Surrogate-model predictions

At the ML-predicted r2SCAN+rVV10 level, trigonal Ag$_2$F(01$\bar{1}$1)/hexagonal NbSe$_2$(0001) shows a separation work of 0.78 J/m².
According to ML-predicted r2SCAN+rVV10, P4/nmm CuMnAs(100) on R-3m Sb(01-15) has a separation work of 1.21 J/m².
At the ML-predicted r2SCAN+rVV10 level, hexagonal Hf$_5$Al$_3$N(10$\bar{1}$1)/rhombohedral RbErO$_2$(10$\bar{1}$4) (remark: this method failed a lab check: work of separation) shows a separation work of 1.58 J/m².
According to ML-predicted r2SCAN+rVV10, I4/mmm ZrH2(101) on C2/c Ta6S(100) has a separation work of 2.56 J/m².
According to ML-predicted r2SCAN+rVV10, CdI2-type PdTe$_2$(0001)/tetragonal LaOCl(001) (remark: this method failed a lab check: work of separation) has a separation work of 0.22 J/m².
According to ML-predicted r2SCAN+rVV10, cubic perovskite RbGeI$_3$(110)/tetragonal Bi$_2$O$_2$Se(103) has a separation work of 0.24 J/m².
According to ML-predicted r2SCAN+rVV10, anti-K2NiF4-type Ca$_4$Bi$_2$O(001)/orthorhombic SrCO$_3$(101) has a separation work of 0.51 J/m².
According to ML-predicted r2SCAN+rVV10, face-centered cubic Pt(100)/trigonal Ge$_2$As$_2$Te$_5$(0001) (remark: this method failed a lab check: work of separation) has a separation work of 2.18 J/m².
According to ML-predicted r2SCAN+rVV10, orthorhombic CuSe$_2$(101)/cubic GaSb(110) (remark: this method failed a lab check: work of separation) has a separation work of 0.7 J/m².
According to ML-predicted r2SCAN+rVV10, I4/mmm SrGa4(103) on Pm-3m PrHg(100) has a separation work of 1.97 J/m².
According to ML-predicted r2SCAN+rVV10, rhombohedral NiS(11$\bar{2}$0)/cubic K$_2$SnCl$_6$(110) (remark: this method failed a lab check: work of separation) has a separation work of 0.22 J/m².
At the ML-predicted r2SCAN+rVV10 level, rutile-type IrO$_2$(110)/trigonal Sc$_2$C(01$\bar{1}$1) shows a separation work of 5.62 J/m².
At the ML-predicted r2SCAN+rVV10 level, cubic RuS$_2$(100)/orthorhombic Bi$_2$TeO$_6$(010) shows a separation work of 1.59 J/m².
At the ML-predicted r2SCAN+rVV10 level, orthorhombic perovskite GdGaO$_3$(100)/orthorhombic TcP$_3$(100) shows a separation work of 1.4 J/m².
At the ML-predicted r2SCAN+rVV10 level, Cmc21 Sr2Nb2O7(010) on Fd-3m ZnGa2O4(100) shows a separation work of 0.85 J/m².
At the ML-predicted r2SCAN+rVV10 level, I4/mmm NbGa3(001) on P63/mmc Re(0001) shows a separation work of 4.08 J/m².
According to ML-predicted r2SCAN+rVV10, tetragonal WSi$_2$(101)/B2 PrCd(100) has a separation work of 3.06 J/m².
At the ML-predicted r2SCAN+rVV10 level, tetragonal V$_8$N(100)/cubic BaSnO$_3$(110) (remark: this method failed a lab check: work of separation) shows a separation work of 4.13 J/m².
According to ML-predicted r2SCAN+rVV10, hexagonal K$_3$Sb(0001)/rhombohedral InF$_3$(0001) has a separation work of 1.12 J/m².
According to ML-predicted r2SCAN+rVV10, H-phase Ti$_2$AlN(0001)/cubic SrSe(100) (remark: this method failed a lab check: work of separation) has a separation work of 1.27 J/m².
According to ML-predicted r2SCAN+rVV10, D03 Fe$_3$Si(110)/orthorhombic LaInO$_3$(100) (remark: this method failed a lab check: work of separation) has a separation work of 2.41 J/m².
At the ML-predicted r2SCAN+rVV10 level, tetragonal YB$_4$(100)/monoclinic TaSe$_3$(10$\bar{1}$) shows a separation work of 1.31 J/m².
At the ML-predicted r2SCAN+rVV10 level, Pm-3m NdCd(110) on Pm-3m LuMg(110) shows a separation work of 2.22 J/m².
According to ML-predicted r2SCAN+rVV10, tetragonal MnGa(001)/tetragonal W$_2$B(211) has a separation work of 4.64 J/m².
At the ML-predicted r2SCAN+rVV10 level, cubic ZrRh$_3$(110)/face-centered cubic Rh(100) shows a separation work of 4.9 J/m².
At the ML-predicted r2SCAN+rVV10 level, cubic YB$_{12}$(110)/cubic CoSi$_2$(110) shows a separation work of 3.97 J/m².
At the ML-predicted r2SCAN+rVV10 level, half-Heusler ZrCoBi(110)/tetragonal BaZrN$_2$(001) shows a separation work of 1.17 J/m².
According to ML-predicted r2SCAN+rVV10, tetragonal V$_3$B$_2$(201)/cubic LiBr(100) (remark: this method failed a lab check: work of separation) has a separation work of 0.68 J/m².
At the ML-predicted r2SCAN+rVV10 level, Fm-3m NbC(100) on P-3m1 SrMg2As2(0001) (remark: this method failed a lab check: work of separation) shows a separation work of 0.93 J/m².
According to ML-predicted r2SCAN+rVV10, Fddd TiSi2(001) on P63/mmc AlTi4N3(0001) has a separation work of 4.5 J/m².
At the ML-predicted r2SCAN+rVV10 level, I-4m2 KGa3(112) on Fd-3m ZnGa2O4(100) shows a separation work of 1.52 J/m².
According to ML-predicted r2SCAN+rVV10, monoclinic TaAs$_2$(20$\bar{1}$)/FeB-type ZrGe(001) has a separation work of 2.01 J/m².